Estimates for ideal, clean interfaces

## orthorhombic HfGeTe<sub>4</sub>(010) deposited on tetragonal CuGaSe<sub>2</sub>(110)
surrogate r²SCAN+rVV10 results
W<sub>sep</sub>: 0.29 J m⁻²

## cubic TaIr<sub>3</sub>(100) deposited on tetragonal Sr<sub>4</sub>As<sub>2</sub>O(001)
surrogate r²SCAN+rVV10 results
remark: this method failed a lab check: work of separation
W<sub>sep</sub>: 1.85 J m⁻²

## cubic Pd<sub>3</sub>Sn(111) deposited on tetragonal Zr<sub>2</sub>Si(001)
surrogate r²SCAN+rVV10 results
W<sub>sep</sub>: 3.63 J m⁻²

## Cu3Au-type NbIr<sub>3</sub>(110) deposited on trigonal CaCd<sub>2</sub>As<sub>2</sub>(0001)
surrogate r²SCAN+rVV10 results
remark: this method failed a lab check: work of separation
W<sub>sep</sub>: 2.87 J m⁻²

## VSi<sub>2</sub>(11−21) (C40 type) covered by Pt(001)
surrogate r²SCAN+rVV10 results
remark: this method has passed no lab check, and failed one on pairs that react
W<sub>sep</sub>: 4.82 J m⁻²

## tetragonal MnGa(001) deposited on tetragonal BaHfN<sub>2</sub>(001)
surrogate r²SCAN+rVV10 results
remark: this method failed a lab check: work of separation
W<sub>sep</sub>: 1.11 J m⁻²

## cubic LaH<sub>2</sub>(111) deposited on orthorhombic InPO<sub>4</sub>(010)
surrogate r²SCAN+rVV10 results
remark: this method failed a lab check: work of separation
W<sub>sep</sub>: 2.4 J m⁻²

## D8m V<sub>5</sub>Si<sub>3</sub>(101) deposited on tetragonal Ti<sub>5</sub>Se<sub>4</sub>(100)
surrogate r²SCAN+rVV10 results
W<sub>sep</sub>: 2.04 J m⁻²